# Output of a DFT surrogate for known or invented materials (not first-principles results)

O4 Sm4 Te3 (Amm2)
functional: ML-DFT (r2SCAN)
maximum polar-mode LO frequency ω_LO: 537 cm-1

Al1 Ca2 F7 (Pnma)
functional: ML-DFT (r2SCAN)
maximum polar-mode LO frequency ω_LO: 713 cm-1

Mg24OsMo7N32 (Cm)
functional: ML-DFT (r2SCAN)
maximum polar-mode LO frequency ω_LO: 888 cm-1

Ag1 As1 Be1 S3 (Cm)
functional: ML-DFT (r2SCAN)
maximum polar-mode LO frequency ω_LO: 604 cm-1

NaLiCeS3 (P2/c)
functional: ML-r2SCAN+rVV10 and r2SCAN
maximum polar-mode LO frequency ω_LO: 365 cm-1

InTaF6 (Ia-3)
functional: ML-r2SCAN and HSE06
maximum polar-mode LO frequency ω_LO: 663 cm-1

Bi1 Cd3 Cs6 Mg3 O11 (Pm)
functional: ML-r2SCAN+U and HSE06
maximum polar-mode LO frequency ω_LO: 642 cm-1

BaNb2O4 (Pbcn)
functional: ML-DFT (r2SCAN)
maximum polar-mode LO frequency ω_LO: 706 cm-1

Cs3Lu2Sn6I16Br5 (P21/c)
functional: ML-r2SCAN+rVV10 and r2SCAN
maximum polar-mode LO frequency ω_LO: 173 cm-1

Ca2InMoO6 (P21/m)
functional: ML-r2SCAN+U and HSE06
maximum polar-mode LO frequency ω_LO: 774 cm-1

Ag3 Hf1 O16 V5 (Pc)
functional: ML-DFT (r2SCAN)
maximum polar-mode LO frequency ω_LO: 1007 cm-1

CoSi4N6 (P1)
functional: ML-r2SCAN and HSE06
maximum polar-mode LO frequency ω_LO: 1162 cm-1

Mg1 O6 Tc1 Y2 (P2₁/c)
functional: ML-PBEsol+U
maximum polar-mode LO frequency ω_LO: 692 cm-1

Fe2 O4 Se1 (C2/c)
functional: ML-r2SCAN and r2SCAN+rVV10
maximum polar-mode LO frequency ω_LO: 709 cm-1

LaVF6 (Fm-3m)
functional: ML-r2SCAN+U and HSE06
maximum polar-mode LO frequency ω_LO: 630 cm-1

Pb2 S3 (C2/c)
functional: ML-r2SCAN+rVV10 and r2SCAN
maximum polar-mode LO frequency ω_LO: 347 cm-1